Estimates for ideal, clean interfaces

Compound & Functional & Remark & Work of separation W_sep [J/m²] \\
\hline
cubic Cu3VS4(100)/orthorhombic SrBi2Ta2O9(100) interface & ML-predicted r2SCAN+rVV10 & - & 0.66 \\
hexagonal BaAgSb(0001)/tetragonal TlInTe2(100) interface & ML-predicted r2SCAN+rVV10 & - & 0.55 \\
hexagonal Tc(10-10)/orthorhombic Ba2ZnBi2(010) interface & ML-predicted r2SCAN+rVV10 & this method failed a lab check: work of separation & 1.58 \\
hcp Os(0001)/trigonal SnS2(0001) interface & ML-predicted r2SCAN+rVV10 & this method failed a lab check: work of separation & 2.29 \\